* Sr2ScBiSe5 (space group Cmc21): ML-r2SCAN+rVV10 and r2SCAN largest effective transverse piezoelectric coefficient of a clamped film 0.43 C/m2
* rhombohedral ZrGd2SrO6 (space group No. 146): ML-DFT (r2SCAN) largest effective transverse piezoelectric coefficient of a clamped film 0.308 C/m2
* tetragonal HgCu2GeS4 (space group No. 121): ML-DFT (r2SCAN) largest effective transverse piezoelectric coefficient of a clamped film 0.47 C/m2
* tetragonal CdHg2MgSe4 (space group No. 121): ML-r2SCAN+rVV10 and r2SCAN largest effective transverse piezoelectric coefficient of a clamped film 0.44 C/m2
* triclinic ZnCu3F8 (space group No. 1): ML-r2SCAN+U and HSE06 largest effective transverse piezoelectric coefficient of a clamped film 0.242 C/m2
* Sr3ZnC4O12 (space group P1): ML-DFT (r2SCAN) largest effective transverse piezoelectric coefficient of a clamped film 0.52 C/m2
* LuNi2InO6 (space group R3): ML-DFT (r2SCAN) largest effective transverse piezoelectric coefficient of a clamped film 0.86 C/m2
* tetragonal GaZn2PN4 (space group No. 82): ML-DFT (r2SCAN) largest effective transverse piezoelectric coefficient of a clamped film 0.56 C/m2
* monoclinic TiBiO4 (space group No. 5): ML-DFT (r2SCAN) largest effective transverse piezoelectric coefficient of a clamped film 1.47 C/m2
* monoclinic AlSrGeH (space group No. 8): ML-DFT (r2SCAN) largest effective transverse piezoelectric coefficient of a clamped film 0.39 C/m2
* trigonal LaGeTaO6 (space group No. 149): ML-DFT (r2SCAN) largest effective transverse piezoelectric coefficient of a clamped film 0.66 C/m2
* rhombohedral LaCr3Y4O12 (space group No. 155): ML-r2SCAN+U and HSE06 largest effective transverse piezoelectric coefficient of a clamped film 0.49 C/m2